Estimated by a model fitted to DFT

| formula | case | method | result |
|---|---|---|---|
| Hf0.5Zr0.5O2 in hafnia's polar orthorhombic form, with Hf and Zr in alternate (001) planes | first-neighbour pair formed by the La_Hf substitutional defect and an interstitial Cr atom | ML-predicted HSE06 | complex binding energy for total charge -3 0.1 eV |
| α-Al2O3 | S_O-Ti_Al complex | estimated HSE06 | charge-neutral pair binding energy 0.26 eV |